Estimated by a model fitted to DFT

* monoclinic ZrO2 (P21/c), In on Zr's site next to interstitial Co: ML-estimated HSE06 (remark: shallow levels aren't counted) (+/2+) CTL above the VBM 1.43 eV